Rough figures, taken from calculations and perturbed at random.

[approximate r2SCAN with hybrid band edges] The VBO (barrier for holes) for the 4H-SiC–Zr0.7Ti0.3O2 interface (remark: a learned potential made the glass) is about 2.09 eV.
The table lists the approximate r2SCAN+rVV10 unrelaxed work of adhesion for MoSi2(110)/single-layer h-BN as about 0.4 J/m2.
For Ti migration by the vacancy mechanism in ZrN (Fm-3m, rock-salt, on Zr's site, paired with a vacancy of Zr) (remark: The lowest form has the vacancy as far from the guest as the definition allows, so they may repel, and be kept together only by the definition), the energy barrier for three-dimensional migration at the approximate r2SCAN level of theory is about 4.0 eV.
The approximate HSE06 interfacial segregation energy (Ge bulk reference) for lead replacing germanium or silicon at the interface between the Ge layer and the Si0.25Ge0.75(001) substrate (sheet concentration of 1.59×10¹⁴ atoms/cm²) (remark: the alloy is an ordered stand-in) is 0.00 eV.
Approximate r2SCAN+rVV10 with HSE06 band edges puts the valence band lineup (Pb2ZrTiO6 measured from Ag2ZnSnS4) for I4mm Pb2ZrTiO6(100) [perovskite (110)] on I-42m Ag2ZnSnS4(001) at about -0.72 eV.
For a system consisting of B for Ge in plane 3 (site 2, with 4 Ge as neighbours) at a contact of amorphous Ti0.50Ge0.50 on Ge, sample 1, the approximate HSE06 + SOC change in electron Schottky barrier height is about 0.50 eV.
In the case of Cu migration by the interstitial mechanism in SiGe (F-43m, ordered zinc-blende, charge +1) (remark: The lowest form's or the saddle's largest moves, in the smaller cell and then in HSE06, add up to over 0.8 Å, so HSE06's value is less sure), the energy barrier for three-dimensional migration from approximate HSE06 is about 0.27 eV.
